Values estimated by a neural network for known or invented materials

[ML-r²SCAN] Mg2ZnWN4 [#31] (remark: without LO-TO splitting): highest zone-center phonon frequency = 899 cm-1
[ML-r²SCAN] LiBSe2 [#33] (remark: without LO-TO splitting): highest zone-center phonon frequency = 626 cm-1
[ML-r²SCAN] Si22BAsO48 [#5] (remark: without LO-TO splitting): highest zone-center phonon frequency = 1324 cm-1
[ML-HSEsol] Rb2Sn4TeI8 [#87] (remark: without LO-TO splitting): highest zone-center phonon frequency = 149 cm-1
[ML-r²SCAN] Ga2GeO4F2 [#62] (remark: without LO-TO splitting): highest zone-center phonon frequency = 856 cm-1
[ML-r2SCAN+U] YCrW2O8 [#13] (remark: without LO-TO splitting): highest zone-center phonon frequency = 845 cm-1
[ML-r2SCANh] NaYMg30O32 [#123] (remark: without LO-TO splitting): highest zone-center phonon frequency = 680 cm-1
[ML-r2SCAN+D4] Ca4O3(OH)2 [#164] (remark: without LO-TO splitting): highest zone-center phonon frequency = 3505 cm-1
[ML-r²SCAN] TbCuGa5O10 [#72] (remark: without LO-TO splitting): highest zone-center phonon frequency = 780 cm-1
[ML-r2SCAN+rVV10] C18H18O5 [C2] (remark: without LO-TO splitting): highest zone-center phonon frequency = 3254 cm-1
[ML-r2SCANh] HgGaBSe4 [#82] (remark: without LO-TO splitting): highest zone-center phonon frequency = 531 cm-1
[ML-r2SCAN+U] SrLi5Mn3F14 [C2] (remark: without LO-TO splitting): highest zone-center phonon frequency = 554 cm-1
[ML-r2SCAN+rVV10] Yb(OH)2Cl [#11] (remark: without LO-TO splitting): highest zone-center phonon frequency = 3775 cm-1
[ML-r2SCAN+U] TaBaS4 [#12] (remark: without LO-TO splitting): highest zone-center phonon frequency = 527 cm-1
[ML-r²SCAN] Np2NbCr6N9 [#160] (remark: without LO-TO splitting): highest zone-center phonon frequency = 661 cm-1
[ML-r2SCAN+U] Fe2BAs3O12 [#176] (remark: without LO-TO splitting): highest zone-center phonon frequency = 1192 cm-1